cubic SnSe₂ (Fd3̄m, No. 227), (100)-oriented surface, from the bulk band edges by ML-hybrid DFT (HSE06) → valence band maximum below the vacuum level 6.32 eV
orthorhombic Y₂SO₆ (P2₁2₁2₁, No. 19), (011)-oriented surface, from the bulk band edges by ML-DFT (r2SCAN) → valence band maximum below the vacuum level 7.10 eV
monoclinic Tm₂Ga₆Cu₂Ag₆Se₃S₁₃ (P2₁/c, No. 14), (011)-oriented surface, from the bulk band edges by ML-DFT (r2SCAN) (remark: 4f levels left out) → valence band maximum below the vacuum level 5.50 eV
monoclinic Na₂ZnPt₂O₆ (C2/m, No. 12), (102̄)-oriented surface, from the bulk band edges by ML-DFT (r2SCAN) → valence band maximum below the vacuum level 5.15 eV
calcium ferrite-type SrSc₂O₄, (101)-oriented surface, from the bulk band edges by ML-DFT (r2SCAN) → valence band maximum below the vacuum level 5.90 eV
CaSO4 (Cmce), (010) surface, from the bulk band edges by ML-DFT (r2SCAN) → valence band maximum below the vacuum level 7.79 eV
rhombohedral Na₂H₃IO₆ (R3, No. 146), (101̄7)-oriented surface, from the bulk band edges by ML-hybrid DFT (HSE06) → valence band maximum below the vacuum level 7.65 eV
rhombohedral Pb₂YPaS₆ (R3, No. 146), (0001)-oriented surface, from the bulk band edges by ML-r2SCAN+rVV10 → valence band maximum below the vacuum level 5.47 eV
orthorhombic Na₂ZnO₂ (Ibam, No. 72), (010)-oriented surface, from the bulk band edges by ML-hybrid DFT (HSE06) → valence band maximum below the vacuum level 4.53 eV
tetragonal Li₃Ag₃P₂S₈ (P4₂/nnm, No. 134), (101)-oriented surface, from the bulk band edges by ML-r2SCAN+rVV10 → valence band maximum below the vacuum level 5.45 eV
trigonal Ba₃Lu₂UO₉ (P3̄m1, No. 164), (101̄0)-oriented surface, from the bulk band edges by ML-hybrid DFT (HSE06) → valence band maximum below the vacuum level 5.28 eV
triclinic C₂₂H₃₂N₂NiO₁₀ (P1, No. 1), (3̄21)-oriented surface, from the bulk band edges by ML-hybrid DFT (HSE06) → valence band maximum below the vacuum level 6.15 eV
rhombohedral BaMgAl₄P₈ (R3, No. 146), (43̄1̄1)-oriented surface, from the bulk band edges by ML-hybrid DFT (HSE06) → valence band maximum below the vacuum level 5.26 eV
TlCd2F5 (Cmcm), (001) surface, from the bulk band edges by ML-DFT (r2SCAN) → valence band maximum below the vacuum level 6.79 eV
orthorhombic ordered Mg₀.₇₅Zn₀.₂₅O (Pmn2₁, No. 31), (010)-oriented surface, from the bulk band edges by ML-DFT (r2SCAN) → valence band maximum below the vacuum level 6.33 eV
monoclinic RbK₂PuF₆ (P2₁/c, No. 14), (110)-oriented surface, from the bulk band edges by ML-r2SCAN+U → valence band maximum below the vacuum level 3.44 eV
tetragonal ordered In₀.₂Ga₀.₈N (I4̄, No. 82), (100)-oriented surface, from the bulk band edges by ML-hybrid DFT (HSE06) → valence band maximum below the vacuum level 6.27 eV
triclinic BiO(NO₃) (P1̄, No. 2), (010)-oriented surface, from the bulk band edges by ML-DFT (r2SCAN) → valence band maximum below the vacuum level 7.71 eV
trigonal GaSiAsSe (P3̄m1, No. 164), (011̄2)-oriented surface, from the bulk band edges by ML-DFT (r2SCAN) → valence band maximum below the vacuum level 4.97 eV
triclinic Nd₃Cu₂SiSn₃GeS₁₄ (P1̄, No. 2), (1̄11)-oriented surface, from the bulk band edges by ML-hybrid DFT (HSE06) (remark: 4f levels left out) → valence band maximum below the vacuum level 5.79 eV
monoclinic In₂O₃ (Cc, No. 9), (010)-oriented surface, from the bulk band edges by ML-r2SCAN+rVV10 → valence band maximum below the vacuum level 7.17 eV
trigonal La₂O₂S (P3̄m1, No. 164), (011̄1)-oriented surface, from the bulk band edges by ML-hybrid DFT (HSE06) → valence band maximum below the vacuum level 5.81 eV
trigonal Ho₂O₂S (P3̄m1, No. 164), (101̄2)-oriented surface, from the bulk band edges by ML-DFT (r2SCAN) (remark: 4f levels left out) → valence band maximum below the vacuum level 5.49 eV
cubic GaLuF₆ (Fm3̄m, No. 225), (110)-oriented surface, from the bulk band edges by ML-hybrid DFT (HSE06) → valence band maximum below the vacuum level 12.06 eV